Properties predicted by machine learning (not calculations)

[ML-r2SCAN] B6Ti2O13 in R-3: r2SCAN electronic dielectric constant = 3.6
[ML-r2SCAN] Ga2O7Ti2 in C2/m, no. 12: r2SCAN electronic dielectric constant = 4.4
[ML-r2SCAN] Cs16In16PtSb2Sr4Tl6 in R-3c, no. 167: r2SCAN electronic dielectric constant = 9
[ML-r2SCAN] Ba2(AsO4)I in P21/c: electronic contribution to the dielectric constant = 3.2